Calculated results with some random noise added

{"formula": "4H-SiC", "case": "vacant Si site with one O atom in an interstitial position as its nearest neighbour", "xc": "approximate HSE06", "remark": "v_Si–O_i(0) can rearrange into a lower defect; v_Si–O_i can rearrange into a lower defect", "energy of the +1/0 transition above the valence band top [eV]": 0.56}
{"formula": "wurtzite GaN", "sg": "P63mc", "case": "extra, interstitial hydrogen atom beside scandium in place of one gallium atom", "xc": "approximate HSE06", "fixed-charge binding energy (q = -1) [eV]": 0.7}
{"formula": "zinc-blende InP", "case": "S_P-Zn_In complex", "xc": "approximate HSE06", "binding energy for S_P(+1) + Zn_In(-1) → S_P–Zn_In(0) [eV]": 0.64}
{"formula": "CdTe", "case": "Pt interstitial [0], zinc-blende", "xc": "approximate r2SCAN", "migration barrier (in all three dimensions) [eV]": 0.5}
{"formula": "polar orthorhombic HfO2", "case": "nitrogen at an oxygen site paired with a missing oxygen atom", "xc": "approximate HSE06", "remark": "a level of N_O–v_O may be missing", "binding energy (attraction positive) for N_O(-1) + v_O(0) → N_O–v_O(-1) [eV]": -0.05}
{"formula": "anatase TiO2", "sg": "I41/amd", "case": "Y on Ti's site next to interstitial H", "xc": "approximate HSE06", "transition level above valence band (+1/0) [eV]": 1.16}
{"formula": "alpha-quartz SiO2", "case": "complex of B replacing a Si atom and B on the Si site", "xc": "approximate HSE06", "remark": "the host may rearrange around B_Si–B_Si(0)", "energy gain upon B_Si(0) + B_Si(0) → B_Si–B_Si(0) [eV]": 2.02}
{"formula": "diamond cubic Si", "sg": "Fd-3m", "case": "first-neighbour pair formed by Ga at a site normally held by Si and Bi occupying one Si site", "xc": "approximate HSE06", "binding energy (positive if they attract) (Fermi level at mid-gap) [eV]": 0.91}
{"formula": "monoclinic ZrO2", "sg": "P21/c", "case": "Mg-on-Zr substitution as a nearest neighbour of a single Sc atom replacing Zr", "xc": "approximate HSE06", "ε(-1/-3) referenced to the valence band edge [eV]": 1.24}
{"formula": "wurtzite AlN", "case": "complex of scandium substituting for aluminum and yttrium at an aluminum site", "xc": "approximate HSE06", "binding energy (positive if they attract) (Sc_Al(0) + Y_Al(+1) → Sc_Al–Y_Al(+1)) [eV]": -0.29}
{"formula": "α-quartz GeO2", "sg": "P3121", "case": "first-neighbour pair formed by a single Al atom replacing Ge and a single P atom replacing Ge", "xc": "approximate HSE06", "binding energy, neutral complex from neutral partners [eV]": 5.19}
{"formula": "La2O3", "sg": "P-3m1", "case": "interstitial As in charge state +3, hexagonal", "xc": "approximate HSE06", "remark": "The lowest form's or the saddle's largest moves, in the smaller cell and then in HSE06, add up to over 0.8 Å, so HSE06's value is less sure", "long-range migration barrier (within the (0 0 1) plane) [eV]": 2.2}
{"formula": "orthorhombic Si2N2O", "case": "vacancy on the N site beside a C atom occupying a N site", "xc": "approximate HSE06", "remark": "C_N–v_N can rearrange into a lower defect", "ε(+3/+2) measured down from the conduction band edge [eV]": 6.01}
{"formula": "β-Si3N4", "sg": "P63/m", "case": "complex of substitutional B on the Si site and Si occupying one N site at nearest-neighbour separation", "xc": "approximate HSE06", "remark": "B_Si–Si_N(-2) can rearrange into a lower defect; B_Si–Si_N can rearrange into a lower defect", "binding energy (positive if they attract) (B_Si(-1) + Si_N(-1) → B_Si–Si_N(-2)) [eV]": 0.13}
{"formula": "α-Al2O3", "case": "nearest-neighbour pair of Ca at a site normally held by Al and Si at a site normally held by Al", "xc": "approximate HSE06", "remark": "some electrons of Ca_Al–Si_Al(-4) may be the host's own; the host may rearrange around Ca_Al–Si_Al(-4); some electrons of Si_Al(-3) may be the host's own", "binding energy (positive if they attract) (Ca_Al(-1) + Si_Al(-3) → Ca_Al–Si_Al(-4)) [eV]": 0.08}
{"formula": "InGaZnO4", "sg": "P2/m", "case": "Ga on Zn's site next to a vacancy of In, an ordered alloy", "xc": "approximate HSE06", "remark": "Ga_Zn–v_In(+2) can rearrange into a lower defect; the host may rearrange around Ga_Zn–v_In(+2); a lower state of Ga_Zn–v_In(+2) may be missing; Ga_Zn–v_In can rearrange into a lower defect; the host may rearrange around v_In(0)", "binding energy (positive if they attract) (Ga_Zn(+1) + v_In(0) + h⁺ → Ga_Zn–v_In(+2)) [eV]": 0.6}
{"formula": "Sc2O3", "case": "interstitially diffusing Ca in charge state +2, bixbyite", "xc": "approximate r2SCAN", "hopping barrier for long-range diffusion (in all three dimensions) [eV]": 2.25}
{"formula": "Ge-I", "case": "first-neighbour pair formed by As on the Ge sublattice and the S_Ge substitutional defect", "xc": "approximate HSE06", "binding energy (positive if they attract) (As_Ge(+1) + S_Ge(0) → As_Ge–S_Ge(+1)) [eV]": 1.46}
{"formula": "diamond (C)", "case": "Ge_C-H_i complex", "xc": "approximate HSE06", "remark": "Ge_C–H_i(0) is lower with its parts further apart", "binding energy in the neutral charge state [eV]": -0.58}
{"formula": "tetragonal tin(II) oxide", "sg": "P4/nmm, tetragonal", "case": "interstitial vanadium diffusion, +2 charge state, unpaired electrons: 3", "xc": "approximate r²SCAN", "migration barrier (within the (0 0 1) plane) [eV]": 1.48}
{"formula": "bulk 2H-WS2", "case": "Cl on S's site next to a vacancy of S", "xc": "approximate HSE06", "transition level above valence band (0/-1) [eV]": 1.36}
{"formula": "Ni", "case": "N in interstitial configuration, fcc", "xc": "approximate r2SCAN", "migration enthalpy (in all three dimensions) [eV]": 1.08}
{"formula": "zinc-blende AlAs", "case": "C_As-V_Al complex", "xc": "approximate HSE06", "remark": "C_As–v_Al(0) can rearrange into a lower defect; C_As–v_Al can rearrange into a lower defect", "transition level above valence band (0/-1) [eV]": 0.63}
{"formula": "tetragonal rutile SnO2", "case": "oxygen vacancy beside substitutional gallium on the tin sublattice", "xc": "approximate HSE06", "binding energy (positive if they attract) (between neutral defects) [eV]": 2.86}